Estimates, from a fitted model

Columns: ML-estimated a-axis lattice constant [Å]; ML-estimated modulus of rigidity [GPa]; ML-estimated enthalpy of formation ΔH_f [eV/atom]
Sr3Cr0.97H0.22Ag0.03N3 (P6_3/m, hexagonal) | 8.72 33.3 -0.95
RbMo3Br3Cl4 (P31c) | 10.63 6.8 -1.16
CaCd3 (Pm-3m, cubic) | 5.727 24.4 -0.30
BaSi2Fe2 (I4/mmm) | 4.066 47.5 -0.36
BiLi2Sc (F-43m, cubic) | 6.293 26.6 -0.58
Mn7Ta6 (R-3m, rhombohedral) | 4.681 108 -0.16
PrRh2S2 (I4/mmm, tetragonal) | 4.186 53 -1.16
Al3PbTl4 (I4/mcm, tetragonal) | 7.02 10.5 0.06
Ca5Mn4O21Tm8 (I4/m, tetragonal) | 9.03 70 -3.38
Y0.3Eu0.7Pd3S4 (Pm-3n, cubic) | 7.24 33.0 -0.97
Cd2.13Cu1.87 (Fm-3m) | 3.701 28.8 -0.04
P2TbW2 (I4/mmm, tetragonal) | 3.815 93 -0.76
Ti4GeC3 (P63/mmc) | 3.049 140 -0.93
Hf6NiRu2 (P-62m, hexagonal) | 7.21 42.2 -0.50
C2In (I4/mmm, tetragonal) | 3.434 44.5 0.49
Ba2LaO8TaZn2 (P4/mmm, tetragonal) | 4.377 61 -2.98